Estimates from a network trained on simulations for possibly hypothetical materials:

Calculations on Lu on Hf's site in HfO2 in Pca21 with ML-PBE0 (remark: further charges may be stable) yield a (1-/0) acceptor level above the valence band of 0.92 eV.
Calculations on the Fe_Sr defect in cubic Sr6ZrO8 in Fm-3m, no. 225 with ML-DD-RSH-CAM (remark: further charges may be stable) yield a (1-/0) acceptor level above the valence band of 6.02 eV.
With ML-r²SCAN with HSE06 band edges, we obtain for the Ga_Si defect in cubic Ga2Si2O7 in Fd-3m, no. 227 (remark: further charges may be stable) a (1-/0) acceptor level above the valence band of 1.15 eV.
With ML-hybrid DFT (HSE06), we obtain for Ti vacancy in TiZr3O8 in P1 (remark: further charges may be stable) a (1-/0) acceptor level above the valence band of 1.77 eV.
With ML-r²SCAN with HSE06 band edges, we obtain for interstitial O in Mg2HfO4 in Cmcm (remark: further charges may be stable) a (1-/0) acceptor level above the valence band of 3.01 eV.
With ML-DD-RSH-CAM, we obtain for Hg on Te's site in MgHgTe2 in Pmn21 (remark: further charges may be stable) a (1-/0) acceptor level above the valence band of 1.54 eV.
Calculations on the Al_Sc defect in cubic Y3ScO6 in Ia-3, no. 206 with ML-r²SCAN with HSE06 band edges (remark: further charges may be stable) yield a (1-/0) acceptor level above the valence band of 4.98 eV.
Calculations on the V_In defect in monoclinic TiIn5Fe3O14 in Pc, no. 7 with ML-r²SCAN with HSE06 band edges (remark: further charges may be stable) yield a (1-/0) acceptor level above the valence band of 1.23 eV.
Calculations on Li on Ca's site in CaSe in Fm-3m with ML-hybrid DFT (HSE06) (remark: further charges may be stable) yield a (1-/0) acceptor level above the valence band of 0.19 eV.
Calculations on the Ge_i defect in cubic Ca6GeO8 in Fm-3m, no. 225 with ML-hybrid DFT (HSE06) (remark: further charges may be stable) yield a (1-/0) acceptor level above the valence band of 4.33 eV.
With ML-hybrid DFT (HSE06), we obtain for the N_O defect in triclinic C15H18Cl2O3 in P-1, no. 2 (remark: further charges may be stable) a (1-/0) acceptor level above the valence band of 2.66 eV.
With ML-r²SCAN with HSE06 band edges, we obtain for the F_O defect in monoclinic CaH2V2O7 in C2/c, no. 15 (remark: further charges may be stable) a (1-/0) acceptor level above the valence band of 4.58 eV.
With ML-hybrid DFT (HSE06), we obtain for the Hg_Se defect in tetragonal Rb2HgSe2 in I4/mmm, no. 139 (remark: further charges may be stable) a (1-/0) acceptor level above the valence band of 2.44 eV.
With ML-DD-RSH-CAM, we obtain for Mg on Sm's site in NaSmSe2 in R-3m (remark: further charges may be stable; 4f levels left out) a (1-/0) acceptor level above the valence band of 0.51 eV.
Calculations on the V_P defect in tetragonal ZnGeP2 in I-42d, no. 122 with ML-hybrid DFT (HSE06) (remark: further charges may be stable) yield a (1-/0) acceptor level above the valence band of 0.87 eV.
Calculations on a Fe atom occupying a Dy lattice site in rhombohedral dysprosium oxide fluoride with ML-hybrid DFT (HSE06) (remark: further charges may be stable; 4f levels left out) yield a (1-/0) acceptor level above the valence band of 3.10 eV.